Estimates, from a fitted model

The room-temperature ML-estimated a-axis lattice constant of cubic Zr₀.₇₉Ti₀.₂₁CoSb (space group F4̄3m) comes to 6.34 Å.